Estimates for ideal, clean interfaces

Within ML-estimated r²SCAN+rVV10, Al(111) on SiO2(111) (α-cristobalite structure) (remark: this method failed a lab check: a work of adhesion's change between two substrates) is found to have an ideal work of separation of 0.8 J m⁻².

tetragonal MnGa(001) on a cementite-type Cr3C(001) substrate was studied in ML-estimated r²SCAN+rVV10, where its ideal work of separation equals 5 J m⁻².

antifluorite Ir2P(111) on a tetragonal NiF2(100) substrate was studied in ML-estimated r²SCAN+rVV10 (remark: this method failed a lab check: work of separation), where its ideal work of separation equals 0.6 J m⁻².

rhombohedral SrSn2As2(0001) on a chalcopyrite CuInTe2(110) substrate was studied in ML-estimated r²SCAN+rVV10 (remark: this method failed a lab check: work of separation), where its ideal work of separation equals 0.3 J m⁻².

Within ML-estimated r²SCAN+rVV10, P63/mmc Hf(0001) on Cmcm Zr3AlN(010) is found to have an ideal work of separation of 3.6 J m⁻².

Within ML-estimated r²SCAN+rVV10, hexagonal NbN(10-10) on a tetragonal Si3Ge(210) [diamond structure (310)] substrate (remark: this method failed a lab check: work of separation) is found to have an ideal work of separation of 1.5 J m⁻².

Within ML-estimated r²SCAN+rVV10, L12 ThRh3(110) on a hexagonal AgCoO2(10-10) substrate (remark: this method failed a lab check: work of separation) is found to have an ideal work of separation of 2.6 J m⁻².

Within ML-estimated r²SCAN+rVV10, I222 Ag2BaSnSe4(001) on Pm-3m K3OI(100) is found to have an ideal work of separation of 0.8 J m⁻².

CsCl-type TmTl(111) on a c-BN(111)B substrate was studied in ML-estimated r²SCAN+rVV10 (remark: this method failed a lab check: work of separation), where its ideal work of separation equals 3.1 J m⁻².

bcc Cr(100) on a brownmillerite Ba2In2O5(100) substrate was studied in ML-estimated r²SCAN+rVV10 (remark: this method failed a lab check: work of separation), where its ideal work of separation equals 3.5 J m⁻².

Pm-3m LiTl(110) on Pm-3m RbGeI3(110) was studied in ML-estimated r²SCAN+rVV10 (remark: this method failed a lab check: work of separation), where its ideal work of separation equals 0.4 J m⁻².

Within ML-estimated r²SCAN+rVV10, Rh(111) on Li2SiO3(100) (lithium metasilicate structure) (remark: this method failed a lab check: a work of adhesion's change between two substrates) is found to have an ideal work of separation of 0.7 J m⁻².